Estimated by a model fitted to DFT

Task: estimate the ML-predicted r2SCAN+rVV10 result for Pnma Cr3C2(001) on Cmc21 Ca3Ti2O7(100) (remark: this method failed a lab check: work of separation).
Answer: work of separation (WoS) 1.59 J/m^2

Q: What does ML-predicted r2SCAN+rVV10 give for WN (10-10) on Pd (111)?
A: The work of separation (WoS) is 2.05 J/m^2.

Task: estimate the ML-predicted r2SCAN+rVV10 result for P6/mmm AlB2(0001) on I4/mmm Pt2Si(101).
Answer: work of separation (WoS) 3.4 J/m^2

Q: What does ML-predicted r2SCAN+rVV10 give for Y<sub>5</sub>Ge<sub>3</sub> (0001) on Mg (0001)?
A: The work of separation (WoS) is 1.47 J/m^2.

Q: What does ML-predicted r2SCAN+rVV10 give for LaNi<sub>2</sub> (100) on Ca<sub>2</sub>ZnN<sub>2</sub> (001) (remark: this method failed a lab check: work of separation)?
A: The work of separation (WoS) is 1.77 J/m^2.

Task: estimate the ML-predicted r2SCAN+rVV10 result for NbFeSb (110) on Ge<sub>3</sub>N<sub>4</sub> (10-10).
Answer: work of separation (WoS) 2.86 J/m^2

Task: estimate the ML-predicted r2SCAN+rVV10 result for WC (11-20) on Si<sub>2</sub>N<sub>2</sub>O (010) (remark: this method failed a lab check: work of separation).
Answer: work of separation (WoS) 3.82 J/m^2

Task: estimate the ML-predicted r2SCAN+rVV10 result for P4/mmm MnPd(110) on Pm-3m PrMg(110).
Answer: work of separation (WoS) 2.59 J/m^2

Q: What does ML-predicted r2SCAN+rVV10 give for V<sub>6</sub>Si<sub>5</sub> (010) on LaNi<sub>2</sub> (100)?
A: The work of separation (WoS) is 3.26 J/m^2.

Q: What does ML-predicted r2SCAN+rVV10 give for AlSb (110) on GaP (110)?
A: The work of separation (WoS) is 0.89 J/m^2.

Task: estimate the ML-predicted r2SCAN+rVV10 result for P63mc CdS(11-20) on Pnma Sr3GeO(100).
Answer: work of separation (WoS) 1.32 J/m^2

Q: What does ML-predicted r2SCAN+rVV10 give for YMg (110) on TiRu (100)?
A: The work of separation (WoS) is 3.88 J/m^2.